Estimates for ideal, clean interfaces

Task: estimate the estimated r2SCAN+rVV10 result for CuZn(110) on NaF(001) (rock salt structure) (remark: this method failed a lab check: a work of adhesion's change between two substrates).
Answer: work of separation 0.36 J/m²

Q: What does estimated r2SCAN+rVV10 give for Pm-3m ScPd3(100) on F-43m CuCl(110) (remark: this method failed a lab check: work of separation)?
A: The work of separation is 1.75 J/m².

Q: What does estimated r2SCAN+rVV10 give for a D03 LaMg3(110)/cubic AlP(110) stack (remark: this method failed a lab check: work of separation)?
A: The work of separation is 1.69 J/m².

Q: What does estimated r2SCAN+rVV10 give for a rhombohedral RbTbS2(10-14)/orthorhombic FeP2(001) stack?
A: The work of separation is 0.97 J/m².

Task: estimate the estimated r2SCAN+rVV10 result for a fcc Al(100)/orthorhombic NbB(001) stack.
Answer: work of separation 3.68 J/m²

Task: estimate the estimated r2SCAN+rVV10 result for a cubic FeCo(110)/half-Heusler LiZnN(110) stack (remark: this method failed a lab check: work of separation).
Answer: work of separation 2.49 J/m²

Task: estimate the estimated r2SCAN+rVV10 result for the RuAl(110)/Ta-terminated TaN(0001) (tungsten carbide structure) interface (remark: this method has passed no lab check, and failed one on pairs that react).
Answer: work of separation 5.59 J/m²

Task: estimate the estimated r2SCAN+rVV10 result for a trigonal IrGe4(0001)/monoclinic Ni3Sn4(100) stack.
Answer: work of separation 2.63 J/m²